Calculated results with some random noise added

baddeleyite-type hafnium(IV) oxide, defect pair of Al at the Hf position and a H interstitial | approximate HSE | transition level above valence band (0/-2): 4.42 eV
β-trisilicon tetranitride in P6₃/m, defect pair of Al at the Si position and C at the Si position | approximate HSE | transition level above valence band (-1/-2): 4.19 eV
monoclinic zirconium(IV) oxide, defect pair of Al at the Zr position and C at the O position | approximate HSE | binding energy (positive if they attract) (Fermi level at the conduction band's bottom): -0.76 eV
tetragonal TiO₂ (titanium(IV) oxide) in I4₁/amd, diffusion of interstitial Li, anatase, +1 charge state | approximate r²SCAN | migration barrier (in all three dimensions): 0.83 eV
β-gallium sesquioxide in C2/m, defect pair of Hf at the Ga position and Mg at the Ga position | approximate HSE | binding energy (positive if they attract) (Hf_Ga(+1) + Mg_Ga(0) → Hf_Ga–Mg_Ga(+1)): 0.23 eV
Si (elemental silicon), defect pair of substitutional As and a C interstitial | approximate HSE | binding energy (positive if they attract) (As_Si(+1) + C_i(-1) → As_Si–C_i(0)): 0.5 eV
alpha-quartz silicon(IV) oxide in P3₂21, defect pair of N at the O position and S at the O position | approximate HSE | transition level above valence band (+1/0): 3.11 eV
h-boron nitride in P6₃/mmc, defect pair of antisite B on the N sublattice and Be at the B position | approximate HSE | binding energy (positive if they attract) (Fermi level at mid-gap): -0.06 eV
hafnon (hafnium(IV) silicate), defect pair of Al at the Si position and Y at the Hf position | approximate HSE (remark: the host may rearrange around Al_Si–Y_Hf(+1)) | binding energy (positive if they attract) (Fermi level at the valence band's top): 0.81 eV
4H-SiC in P63mc, C on Si's site next to Cl on C's site | approximate HSE (remark: C_Si–Cl_C can rearrange into a lower defect) | binding energy (positive if they attract) (C_Si(0) + Cl_C(+2) → C_Si–Cl_C(+2)): 2.47 eV
α-aluminum(III) oxide in R-3c, defect pair of C at the Al position and Ca at the Al position | approximate HSE | transition level below conduction band (-2/-3): 1.54 eV
cubic Y2O3 in Ia-3, Ca on Y's site next to a vacancy of O | approximate HSE (remark: at or just beyond a band edge in HSE06) | transition level above valence band (-1/-2): 6.03 eV
tetragonal GeO₂ (germanium(IV) oxide) in P4₂/mnm, diffusion of interstitial Hf, rutile, +4 charge state | approximate HSE (remark: In r2SCAN a form with the displaced host atom further from the guest, or the host further rearranged, lies up to 0.7 eV below the lowest compact form) | migration barrier (along [0 0 1]): 1.49 eV
monoclinic HfZrO₄ (hafnium zirconate) in Pc, defect pair of Al at the Hf position and Si at the Hf position, atomically ordered alloy | approximate HSE | binding energy (positive if they attract) (Al_Hf(0) + Si_Hf(0) → Al_Hf–Si_Hf(0)): 0.75 eV
AlN (aluminium nitride), defect pair of Sc at the Al position and Ti at the Al position | approximate HSE | transition level below conduction band (0/-1): 0.87 eV
Ge (germanium), defect pair of substitutional B and substitutional Ga | approximate HSE | binding energy (positive if they attract) (between neutral defects): -0.7 eV